Machine-learning estimates, not calculations

Q: What does ML-predicted r²SCAN+rVV10 give for Pd5B2 (100) [C2/c] covered by HgIn (01-12) [R-3m]?
A: The work of separation (WoS) is 2.61 J/m².

Task: estimate the ML-predicted r²SCAN+rVV10 result for P42/nmc Nb4O5(100) on P-3m1 NiTe2(0001).
Answer: work of separation (WoS) 2.02 J/m²

Q: What does ML-predicted r²SCAN+rVV10 give for PtGe2 (010) [Pnnm] covered by HfSi2 (010) [Cmcm]?
A: The work of separation (WoS) is 2.75 J/m².

Task: estimate the ML-predicted r²SCAN+rVV10 result for P213 FeSi(100) on Pn-3m Ag2O(100).
Answer: work of separation (WoS) 3.12 J/m²

Task: estimate the ML-predicted r²SCAN+rVV10 result for Nb2C (201) [Pnma] covered by MoSi2 (101) [I4/mmm].
Answer: work of separation (WoS) 4.06 J/m²

Q: What does ML-predicted r²SCAN+rVV10 give for SrF2 (110) [Fm-3m] covered by RuGe (110) [P213]?
A: The work of separation (WoS) is 0.4 J/m².

Task: estimate the ML-predicted r²SCAN+rVV10 result for SrS (100) [Fm-3m] covered by HgIn (11-20) [R-3m] (remark: this method failed a lab check: work of separation).
Answer: work of separation (WoS) 0.57 J/m²

Q: What does ML-predicted r²SCAN+rVV10 give for P4/mmm NbIr(101) on P213 RhSi(111)?
A: The work of separation (WoS) is 4.16 J/m².

Task: estimate the ML-predicted r²SCAN+rVV10 result for LiB3O5 (100) [Pna21] covered by TiSe (10-10) [P63/mmc] (remark: this method failed a lab check: work of separation).
Answer: work of separation (WoS) 0.56 J/m²

Q: What does ML-predicted r²SCAN+rVV10 give for Pm-3m Ca3BiN(100) on I4/mmm Ba2ZrO4(001)?
A: The work of separation (WoS) is 0.94 J/m².

Q: What does ML-predicted r²SCAN+rVV10 give for Mo2C (010) [Pbcn] covered by PtAl (110) [P213]?
A: The work of separation (WoS) is 3.63 J/m².

Q: What does ML-predicted r²SCAN+rVV10 give for Na3OCl (100) [Pm-3m] covered by IrO2 (110) [P42/mnm] (remark: this method failed a lab check: work of separation)?
A: The work of separation (WoS) is 1.82 J/m².

Q: What does ML-predicted r²SCAN+rVV10 give for AuZn (111) [Pm-3m] covered by V2AlC (0001) [P63/mmc]?
A: The work of separation (WoS) is 3.84 J/m².

Q: What does ML-predicted r²SCAN+rVV10 give for MgI2 (0001) [P-3m1] covered by Co2B (110) [I4/mcm] (remark: this method failed a lab check: work of separation)?
A: The work of separation (WoS) is 0.68 J/m².

Q: What does ML-predicted r²SCAN+rVV10 give for I41/amd Sn(110) on P4/mmm TiAl(101)?
A: The work of separation (WoS) is 2.07 J/m².

Task: estimate the ML-predicted r²SCAN+rVV10 result for Cu2ZnSiS4 (110) [Pmn21] covered by CaGa2As2 (10-14) [R-3m].
Answer: work of separation (WoS) 0.51 J/m²

Q: What does ML-predicted r²SCAN+rVV10 give for Ti3O (0001) [P-31c] covered by PdSb2 (111) [Pa-3]?
A: The work of separation (WoS) is 3.39 J/m².

Task: estimate the ML-predicted r²SCAN+rVV10 result for Fm-3m ThGe(100) on P-31m CdAs2O6(10-10) (remark: this method failed a lab check: work of separation).
Answer: work of separation (WoS) 3.54 J/m²

Task: estimate the ML-predicted r²SCAN+rVV10 result for Fe3Al2Si4 (010) [Cmcm] covered by Ni (100) [Fm-3m].
Answer: work of separation (WoS) 4.41 J/m²

Task: estimate the ML-predicted r²SCAN+rVV10 result for Fd-3m HfW2(100) on R-3m Ti5Al2C3(0001).
Answer: work of separation (WoS) 4.32 J/m²

Q: What does ML-predicted r²SCAN+rVV10 give for ZnSiN2 (010) [Pna21] covered by Ba4Sb2O (001) [I4/mmm]?
A: The work of separation (WoS) is 1.3 J/m².

Task: estimate the ML-predicted r²SCAN+rVV10 result for Pnma Ni2Ge(100) on P-1 HfZrO4(001) [baddeleyite (001)] (remark: this method failed a lab check: work of separation).
Answer: work of separation (WoS) 1.43 J/m²

Task: estimate the ML-predicted r²SCAN+rVV10 result for Cr (110) on litharge-type SnO (001) (remark: this method failed a lab check: a work of adhesion's change between two substrates).
Answer: interfacial cleavage energy 1.62 J/m²

Q: What does ML-predicted r²SCAN+rVV10 give for MoO2 (001) [P42/mnm] covered by YNi2 (110) [Fd-3m]?
A: The work of separation (WoS) is 2.87 J/m².